# Neural-network predictions (not simulated directly)

[ML-r2SCAN+rVV10] triclinic AuAsS4 (P-1), (01-1)-oriented surface, from the bulk band edges: valence band maximum below the vacuum level = 6.00 eV
[ML-r2SCAN+rVV10] RuAl(110) on Zr-ended CaZrO3(010) (orthorhombic perovskite structure) (remark: this method failed a lab check): separation work = 1.57 J m⁻²
[ML-HSE] rhombohedral CdGa4Sb4Se (R3m), Li_Cd center (remark: further charges may be stable): acceptor level (0/-) above E_v = 0.02 eV
[ML-r²SCAN] monoclinic Ti4TaOs (C2/m): ħω_p = 3.58 eV
[ML-HSE] orthorhombic Al2SiO5 (Pbam): predicted E_g = 6.85 eV
[ML-r2SCAN+rVV10] amorphous Si0.53La0.34H0.13 (ρ = 2.855 g/cm³) (remark: a learned potential made the glass): E_form = -0.34 eV/atom
[ML-GGA-PBEsol] orthorhombic TaNb15B16 (Cmm2), (101)-oriented surface: workfunction = 4.29 eV
[ML-r2SCAN+rVV10] amorphous Sn0.55Ti0.45O2 (remark: a learned potential made the glass): tensile modulus = 125 GPa